Estimates, from a fitted model

The ML-estimated Debye temperature Θ_D of CuO10SeSi2Sr2 is on the order of 374 K.